Machine-learning estimates for possibly hypothetical materials (not calculations)

Compound & Space group & Functional & Remark & Result \\
\hline
Ta$_5$TiC$_5$ & C2/m, no. 12 & ML-r2SCAN meta-GGA & - & plasma frequency 3.9 eV \\
crystalline W$_3$Cr electrode on a-HfO$_2$, with 4.5 O/nm² at the interface & - & ML-r2SCAN meta-GGA & a learned potential made the glass; this method failed a lab check & effective work function 4.2 eV \\
glassy Sn$_{0.18}$Sb$_{0.52}$Se$_{0.3}$ & - & ML-r2SCAN with HSE06's shift & a learned potential made the glass; this method failed a lab check & estimated Tauc gap 0.3 eV \\
Zn2InTaN4 & Pmn21 & ML-r2SCAN meta-GGA & - & hole mass 1.4 m_e \\
glassy Al$_{0.57}$Mg$_{0.3}$Ti$_{0.13}$O$_{1.415}$ & - & ML-r2SCAN meta-GGA & a learned potential made the glass & estimated gap with tail states 3.4 eV \\
cubic LaS (100) on triclinic HfZrO$_4$ (101) [baddeleyite (-101)] & - & ML-r2SCAN+rVV10 with HSE06 band edges & this method failed a lab check & electron barrier 0.6 eV \\
Fm-3m Ag(110) on Pnma SrTa2O6(101) & - & ML-r2SCAN+rVV10 with HSE06 band edges & this method failed a lab check & electron barrier 1.2 eV \\
RuAl (110)/NiSi$_2$ (110) interface & - & ML-r2SCAN+rVV10 & this method failed a lab check & work of separation 3.8 J/m² \\